Surrogate-model predictions

Q: What does ML-estimated r²SCAN+rVV10 give for FePd(001) [P4/mmm] on a BeS(100) [F-43m] substrate (remark: this method failed a lab check: work of separation)?
A: The interface separation energy is 2.03 J/m2.

Q: What does ML-estimated r²SCAN+rVV10 give for P4/nmm PbClF(001) on Ima2 Sr2In2O5(100)?
A: The interface separation energy is 0.88 J/m2.

Q: What does ML-estimated r²SCAN+rVV10 give for Cmcm ScGe(001) on P4/mmm CoPt(100)?
A: The interface separation energy is 3.84 J/m2.

Q: What does ML-estimated r²SCAN+rVV10 give for Fm-3m Au(110) on P4/mmm NbRu(111)?
A: The interface separation energy is 3.96 J/m2.